A fitted model's guesses for possibly hypothetical materials (not first-principles results)

Calculations on rhombohedral NaInS2(10-14) on top of trigonal SnS2(0001) with ML-r²SCAN+rVV10 with HSE06 band edges yield a valence band offset of the film with respect to the substrate of 1.3 eV.
With ML-r²SCAN+rVV10 with HSE06 band edges, we obtain for cubic RbAu(110) on top of cubic CaS(100) a valence band offset of the film with respect to the substrate of 1.7 eV.
Calculations on orthorhombic LaScO3(001) on top of rhombohedral BaTiF6(01-12) with ML-r²SCAN+rVV10 with HSE06 band edges yield a valence band offset of the film with respect to the substrate of 3.6 eV.
With ML-r²SCAN+rVV10 with HSE06 band edges, we obtain for cubic ThO2(111) on top of cubic Si(111), coincidence cell 3 a valence band offset of the film with respect to the substrate of -3.6 eV.
With ML-r²SCAN+rVV10 with HSE06 band edges, we obtain for Fm-3m AgCl(100) on I-42d CuGaTe2(110) a valence band offset of the film with respect to the substrate of -1.4 eV.
With ML-r²SCAN+rVV10 with HSE06 band edges, we obtain for P21/m HfSe3(001) on Pbcn MgTe2O5(001) a valence band offset of the film with respect to the substrate of -0.4 eV.
With ML-r²SCAN+rVV10 with HSE06 band edges, we obtain for P3m1 CuScS2(11-20) on Fm-3m CaO(100) a valence band offset of the film with respect to the substrate of 2.0 eV.
With ML-r²SCAN+rVV10 with HSE06 band edges, we obtain for tetragonal Cu2WS4(001) on top of tetragonal BaO2(001) a valence band offset of the film with respect to the substrate of -0.5 eV.
With ML-r²SCAN+rVV10 with HSE06 band edges, we obtain for cubic K2Se(110) on top of chalcopyrite MgGeP2(001), coincidence cell 2 a valence band offset of the film with respect to the substrate of -1.0 eV.
With ML-r²SCAN+rVV10 with HSE06 band edges, we obtain for P4/nmm PbBrF(001) on P63cm GdInO3(10-10) (remark: 4f levels left out) a valence band offset of the film with respect to the substrate of -0.5 eV.
With ML-r²SCAN+rVV10 with HSE06 band edges, we obtain for monoclinic Y2GeO5(110) on top of tetragonal MgF2(101) a valence band offset of the film with respect to the substrate of 2.6 eV.
Calculations on cubic ZnTe(110) on top of monoclinic AlNbO4(110) with ML-r²SCAN+rVV10 with HSE06 band edges yield a valence band offset of the film with respect to the substrate of 3.2 eV.
With ML-r²SCAN+rVV10 with HSE06 band edges, we obtain for tetragonal KN3(100) on top of cubic BaSe(100) a valence band offset of the film with respect to the substrate of -1.6 eV.
Calculations on R-3m RbHoO2(10-14) on Fm-3m Cs2SnCl6(110) with ML-r²SCAN+rVV10 with HSE06 band edges (remark: 4f levels left out) yield a valence band offset of the film with respect to the substrate of 2.8 eV.
With ML-r²SCAN+rVV10 with HSE06 band edges, we obtain for tetragonal PbTiO3(100) on top of orthorhombic perovskite CaMnO3(010) a valence band offset of the film with respect to the substrate of 0.8 eV.
With ML-r²SCAN+rVV10 with HSE06 band edges, we obtain for rhombohedral RbSmSe2(10-14) on top of hexagonal Na3P(0001) (remark: 4f levels left out) a valence band offset of the film with respect to the substrate of -1.1 eV.
With ML-r²SCAN+rVV10 with HSE06 band edges, we obtain for rhombohedral Bi2Te3(0001) on top of tetragonal Si3Ge(112) [diamond structure (110)] a valence band offset of the film with respect to the substrate of -0.3 eV.
With ML-r²SCAN+rVV10 with HSE06 band edges, we obtain for R-3m KErTe2(10-11) on R-3m BaTiF6(11-20) (remark: 4f levels left out) a valence band offset of the film with respect to the substrate of 6.0 eV.
Calculations on tetragonal XeF2(101) on top of tetragonal Cu2WS4(001) with ML-r²SCAN+rVV10 with HSE06 band edges yield a valence band offset of the film with respect to the substrate of -2.1 eV.
Calculations on tetragonal Ag4SiO4(101) on top of hexagonal WS2(0001) with ML-r²SCAN+rVV10 with HSE06 band edges yield a valence band offset of the film with respect to the substrate of -0.1 eV.
Calculations on cubic BP(110) on top of tetragonal YPO4(100) with ML-r²SCAN+rVV10 with HSE06 band edges yield a valence band offset of the film with respect to the substrate of 3.9 eV.
With ML-r²SCAN+rVV10 with HSE06 band edges, we obtain for trigonal HfS2(0001) on top of rhombohedral BaTiF6(11-20) a valence band offset of the film with respect to the substrate of 3.9 eV.
Calculations on spinel MgSc2S4(110) on top of columbite-type MgNb2O6(110), coincidence cell 2 with ML-r²SCAN+rVV10 with HSE06 band edges yield a valence band offset of the film with respect to the substrate of 2.2 eV.
With ML-r²SCAN+rVV10 with HSE06 band edges, we obtain for cubic ZnSe(110) on top of tetragonal CaMoO4(001) a valence band offset of the film with respect to the substrate of 3.0 eV.
With ML-r²SCAN+rVV10 with HSE06 band edges, we obtain for tetragonal Ba3In2O6(001) on top of trigonal Mg3Sb2(10-11) a valence band offset of the film with respect to the substrate of -2.6 eV.
With ML-r²SCAN+rVV10 with HSE06 band edges, we obtain for Fm-3m PbSe(111) on F-43m GaP(110) a valence band offset of the film with respect to the substrate of 1.0 eV.
With ML-r²SCAN+rVV10 with HSE06 band edges, we obtain for cubic SrTe(100) on top of B1 MgO(100), coincidence cell 2 a valence band offset of the film with respect to the substrate of 2.1 eV.
Calculations on ε-GaSe(0001) on top of orthorhombic Ba2ZnBi2(011) with ML-r²SCAN+rVV10 with HSE06 band edges yield a valence band offset of the film with respect to the substrate of -1.8 eV.
With ML-r²SCAN+rVV10 with HSE06 band edges, we obtain for GaSe(0001) (P63/mmc) on top of cuprite Cu2O(111) a valence band offset of the film with respect to the substrate of -0.5 eV.
With ML-r²SCAN+rVV10 with HSE06 band edges, we obtain for tetragonal Ba2PbO4(001) on top of cubic SrF2(111) a valence band offset of the film with respect to the substrate of 3.7 eV.
Calculations on tetragonal NiF2(101) on top of tetragonal TlInTe2(110) with ML-r²SCAN+rVV10 with HSE06 band edges yield a valence band offset of the film with respect to the substrate of -3.5 eV.
With ML-r²SCAN+rVV10 with HSE06 band edges, we obtain for hexagonal MoS2(0001) on top of rhombohedral BaSnF6(11-20) a valence band offset of the film with respect to the substrate of 5.4 eV.